Approximate values from a learned model for materials that may not exist (not calculations):

According to ML-r2SCAN, LaAg13Al12O26 (R-3) has a predicted VBM–CBM gap of 1.82 eV.
At the ML-r2SCAN level, LiNiSi (P4/nmm) shows a rigidity modulus of 31.1 GPa.
At the ML-HSE06 level, the (311) LiEu2(CN2)I3 surface (Fd-3m) (from the bulk band edges) shows an IP of 4.50 eV.
According to ML-r2SCAN+rVV10, the (-211) Au2CSe surface (P1) has a work function φ of 5.28 eV.
At the ML-r2SCAN+D4 level, Nb2WTe2O4 (Cm) shows an incompressibility of 71 GPa.
At the ML-r2SCAN+rVV10 level, Al2Se2BrCl (Cm) shows a predicted VBM–CBM gap of 3.22 eV.
At the ML-r2SCAN level, lithium oxychloride (P63/mmc) shows a static εr of 8.8.
According to ML-r2SCAN and HSE06, BaCuP2O7 (P21/c) has a static εr of 7.4.
According to ML-r2SCAN+rVV10, Ni(100)/single-layer α-In2Se3 (tetrahedral In down) has an unrelaxed work of adhesion of 3.63 J/m^2.
At the ML-r2SCAN level, the AlGaN2(10-10)–CoSi interface shows an areal energy density of the interface of 2.24 J/m^2.
According to ML-r2SCAN+rVV10 with HSE06 band edges, Ag(100)/single-layer ZrNCl (remark: this method failed a lab check) has an electron injection barrier of 0.11 eV.
At the ML-HSE06 level, Te on Sb's site in Sr3Al3Pb2SbO14 (P321) (remark: further charges may be stable) shows a (+/0) donor level above the valence band of 3.38 eV.